Approximate values from a learned model for materials that may not exist (not calculations)

With ML-DFT (r2SCAN), we obtain for Ca2Ni3PtAs4 in P-4m2 a predicted band gap of 0.00 eV.